Predictions of a model fitted to DFT for materials that may not exist (not calculations)

When CuZn(110) on a magnesium fluoride (100) (rutile type) substrate is calculated with ML-r²SCAN+rVV10 with HSE06 band edges, the n-type barrier height is 2.7 eV.
When migration of the Ge interstitial in AuGe$_2$ in Fm$\bar{3}$m, No. 225 (path: the easiest) is calculated with ML-r²SCAN on a learned potential's paths, the migration energy is 0.2 eV.
We ran ML-r²SCAN with hybrid band edges on the gallium nitride–Ho$_2$Si$_2$O$_7$ interface (remark: a learned potential made the glass; this method failed a lab check; 4f levels left out) and found that its conduction-band offset (Ho$_2$Si$_2$O$_7$ minus GaN) is 2.8 eV.
When the Sb impurity in Cu at T = 800 K is calculated with ML-r2SCAN, the intergranular segregation free energy is -0.7 eV.